{"formula": "R-3m LiPb (10-11) on top of Fm-3m Cu (111), lattice match 2", "xc": "ML-r²SCAN+rVV10", "remark": "this method failed a lab check", "ideal work of separation [J m-2]": 1.82}
{"formula": "R-3m RbLuO2 (10-14) on top of P63/mmc MoS2 (0001)", "xc": "ML-r²SCAN+rVV10", "remark": "this method failed a lab check", "ideal work of separation [J m-2]": 0.40}
{"formula": "P63/mmc Ta2GaC (0001) on top of P-3m1 MgO2H2 (0001)", "xc": "ML-r²SCAN+rVV10", "remark": "this method failed a lab check", "ideal work of separation [J m-2]": 0.46}
{"formula": "P-6m2 GaSe (0001) on top of Fm-3m Pd (100), lattice match 3", "xc": "ML-r²SCAN+rVV10", "remark": "this method failed a lab check", "ideal work of separation [J m-2]": 1.27}
{"formula": "P63/mmc GaS(0001) on Fm-3m Ir(110)", "xc": "ML-r²SCAN+rVV10", "remark": "this method failed a lab check", "ideal work of separation [J m-2]": 1.22}
{"formula": "P-6m2 MoP (10-11) on top of P42/mnm MgTa2O6 (100)", "xc": "ML-r²SCAN+rVV10", "remark": "this method failed a lab check", "ideal work of separation [J m-2]": 1.15}
{"formula": "F-43m CuCl (110) on top of P63/mmc MoSe2 (0001)", "xc": "ML-r²SCAN+rVV10", "remark": "this method failed a lab check", "ideal work of separation [J m-2]": 0.24}
{"formula": "Pm-3m ZrRh3(111) on Fm-3m Mg2Sn(111)", "xc": "ML-r²SCAN+rVV10", "remark": "this method failed a lab check", "ideal work of separation [J m-2]": 2.38}
{"formula": "F-43m BN (100) on top of Pbcn AlTaO4 (010)", "xc": "ML-r²SCAN+rVV10", "remark": "this method failed a lab check", "ideal work of separation [J m-2]": 2.78}
{"formula": "P63/mcm Sc5Si3 (0001) on top of Fdd2 Y3Ge5 (001)", "xc": "ML-r²SCAN+rVV10", "remark": "this method failed a lab check", "ideal work of separation [J m-2]": 2.65}
{"formula": "P-31c Ti6O (0001) on top of R-3m Pt2Te3 (0001)", "xc": "ML-r²SCAN+rVV10", "remark": "this method failed a lab check", "ideal work of separation [J m-2]": 2.20}
{"formula": "R-3m RbErS2 (10-14) on top of P63/mmc Ru (0001)", "xc": "ML-r²SCAN+rVV10", "remark": "this method failed a lab check", "ideal work of separation [J m-2]": 1.57}
{"formula": "C2/m BaBiO3 (111) on top of Imma MgB7 (001)", "xc": "ML-r²SCAN+rVV10", "remark": "this method failed a lab check", "ideal work of separation [J m-2]": 3.63}
{"formula": "Immm Ti3B4 (001) on top of R-3m SmSI (0001)", "xc": "ML-r²SCAN+rVV10", "remark": "this method failed a lab check", "ideal work of separation [J m-2]": 0.51}
{"formula": "Pmn21 Ag3PS4 (110) on top of I41/amd NbBO4 (110)", "xc": "ML-r²SCAN+rVV10", "remark": "this method failed a lab check", "ideal work of separation [J m-2]": 0.34}
{"formula": "R-3m Sb2Te3(0001) on Pbcm PbO(100)", "xc": "ML-r²SCAN+rVV10", "remark": "this method failed a lab check", "ideal work of separation [J m-2]": 0.29}
{"formula": "Ia-3 Pr2O3 (110) on top of P63mc InN (11-20)", "xc": "ML-r²SCAN+rVV10", "remark": "this method failed a lab check", "ideal work of separation [J m-2]": 1.33}
{"formula": "P63/mmc Ru (0001) on top of Fmmm Cs2P3 (001)", "xc": "ML-r²SCAN+rVV10", "remark": "this method failed a lab check", "ideal work of separation [J m-2]": 0.60}
{"formula": "P63/mmc Sr(10-10) on I4/mcm Co2B(101)", "xc": "ML-r²SCAN+rVV10", "remark": "this method failed a lab check", "ideal work of separation [J m-2]": 2.24}
{"formula": "P-3m1 Ge2Sb2Te5 (0001) on top of P63/mmc Ti3AlC2 (0001)", "xc": "ML-r²SCAN+rVV10", "remark": "this method failed a lab check", "ideal work of separation [J m-2]": 2.41}
{"formula": "Fm-3m Pd (111) on top of Fd-3m ZnAl2O4 (110)", "xc": "ML-r²SCAN+rVV10", "remark": "this method failed a lab check", "ideal work of separation [J m-2]": 1.35}
{"formula": "Pbam Y4C5(110) on Fddd TiSi2(010)", "xc": "ML-r²SCAN+rVV10", "remark": "this method failed a lab check", "ideal work of separation [J m-2]": 2.10}
{"formula": "Fm-3m SnTe (100) on top of F-43m GaAs (110)", "xc": "ML-r²SCAN+rVV10", "remark": "this method failed a lab check", "ideal work of separation [J m-2]": 0.46}
{"formula": "Fddd TiGe2(001) on Pbcn CaB2O4(101)", "xc": "ML-r²SCAN+rVV10", "remark": "this method failed a lab check", "ideal work of separation [J m-2]": 0.71}
{"formula": "Pmmn TaNi3 (010) on top of I4/m Ba2CaWO6 (101)", "xc": "ML-r²SCAN+rVV10", "remark": "this method failed a lab check", "ideal work of separation [J m-2]": 1.83}
{"formula": "Pnma Ru2Si (001) on top of P21/m ZrSe3 (001)", "xc": "ML-r²SCAN+rVV10", "remark": "this method failed a lab check", "ideal work of separation [J m-2]": 1.37}
{"formula": "Pm-3m TiIr3 (110) on top of Fd-3m Si (111)", "xc": "ML-r²SCAN+rVV10", "remark": "this method failed a lab check", "ideal work of separation [J m-2]": 4.67}
{"formula": "P63/mmc PtSb (10-10) on top of P-3m1 BaMg2Sb2 (0001)", "xc": "ML-r²SCAN+rVV10", "remark": "this method failed a lab check", "ideal work of separation [J m-2]": 0.83}
{"formula": "Pm-3m CsPbCl3 (100) on top of P63/mmc Hf (0001)", "xc": "ML-r²SCAN+rVV10", "remark": "this method failed a lab check", "ideal work of separation [J m-2]": 1.98}
{"formula": "Fm-3m InTe (100) on top of Pnma BiCuS2 (001)", "xc": "ML-r²SCAN+rVV10", "remark": "this method failed a lab check", "ideal work of separation [J m-2]": 0.47}
{"formula": "P21/c As2Se3(010) on Cmcm MgTi2O5(001)", "xc": "ML-r²SCAN+rVV10", "remark": "this method failed a lab check", "ideal work of separation [J m-2]": 0.37}
{"formula": "Imma Zn2SnO4(010) [spinel (110)] on I4/mmm Ba4Sb2O(001)", "xc": "ML-r²SCAN+rVV10", "remark": "this method failed a lab check", "ideal work of separation [J m-2]": 1.79}